Output of a DFT surrogate for known or invented materials (not first-principles results):

We ran ML-DFT (r2SCAN) on a Sc₃Si₅ contact to 3C-SiC(110) and found that its areal energy density of the interface is 1.88 J m-2. We ran ML-DFT (r2SCAN) on the (110) facet of AgCu₂Se₄ in P2₁/c and found that its E_vac − EF is 5.32 eV.